Properties predicted by machine learning for real and hypothetical materials

formula  space group  case  method  remark  result
Na2CuAlF7  Imma, no. 74  (101) facet, from the bulk band edges  ML-HSE06  -  ionization potential 7.99 eV
Ba2Ir8PdRh  Fmmm, no. 69  -  ML-r2SCAN  -  modulus of rigidity (G) 71 GPa
C8H20N4P2Po2  P21/c, no. 14  -  ML-HSE06  -  predicted bandgap 2.67 eV
C12H19NOZn  P-1, no. 2  -  ML-r2SCAN+rVV10  -  modulus of rigidity (G) 5.3 GPa
Mg2FeRh5  Pbam  -  ML-r2SCAN  -  formation enthalpy -0.27 eV per atom
Y3Pt2AuMg3  P-62m, no. 189  -  ML-r2SCAN  -  bulk modulus K 86 GPa
CuMg2AlTe4  I-42m  temperature: 300  ML-r2SCAN  -  isotope-pure κ_ph at room temperature, averaged over directions (BTE, r2SCAN) 7.1 W m⁻¹ K⁻¹
LiZnSbPd  R32, no. 155  (10-11) facet  ML-RPBE  -  adsorption energy of atomic hydrogen at the GGA-RPBE level 0.17 eV
amorphous La71Cu29 oxynitride with 50% N  -  -  ML-r2SCAN with HSE06's shift  a learned potential made the glass; this method failed a lab check  predicted Tauc band gap 2.62 eV
Hf2MoIr  P4/mmm, no. 123  -  ML-r2SCAN  -  modulus of rigidity (G) 77 GPa
LaBi16Cu7O48  Fmmm, no. 69  (011) facet  ML-r2SCAN  -  surface energy σ 0.85 J m-2
Li3Mn4O8  C2/m, no. 12  -  ML-r2SCAN+U  -  effective mass (holes) 3.4 m_0